Machine-learning estimates, not calculations

{"formula": "monoclinic HfO2", "sg": "P21/c", "case": "interstitial Li in the first coordination shell of the Nb_Hf substitutional defect", "xc": "ML-predicted HSE06", "binding energy (attraction positive) for Nb_Hf(0) + Li_i(+1) → Nb_Hf–Li_i(+1) [eV]": 0.18}
{"formula": "3C-SiC", "sg": "F-43m", "case": "Ge_Si-O_i pair", "xc": "ML-HSE06", "pair binding energy (Ge_Si(0) + O_i(+1) → Ge_Si–O_i(+1)) [eV]": -0.18}
{"formula": "α-Al2O3", "case": "Mn atom occupying an Al site paired with a Ta atom occupying an Al site", "xc": "estimated HSE06", "binding energy (positive if they attract) (Mn_Al(-1) + Ta_Al(-1) → Mn_Al–Ta_Al(-2)) [eV]": 0.81}
{"formula": "β-Ga2O3", "sg": "C2/m", "case": "Cd_Ga-Ga_i pair", "xc": "ML-predicted HSE06", "remark": "shallow levels aren't counted", "position of the +2/0 level above the VBM [eV]": 4.1}
{"formula": "diamond cubic Si", "sg": "Fd-3m", "case": "Cl_i defect next to the H_i defect", "xc": "surrogate HSE06", "reaction energy gain for Cl_i(+1) + H_i(-1) → Cl_i–H_i(0) [eV]": 1.72}
{"formula": "zinc-blende GaAs", "sg": "F-43m", "case": "Li on Ga's site next to Si on Ga's site", "xc": "ML-HSE06", "binding energy with the Fermi level at mid-gap [eV]": 0.63}
{"formula": "HfZrO4", "sg": "Pc", "case": "lithium atom occupying a zirconium site next to scandium on the zirconium site, an ordered alloy", "xc": "surrogate HSE06", "remark": "shallow levels aren't counted", "transition level below conduction band (+1/0) [eV]": 4.97}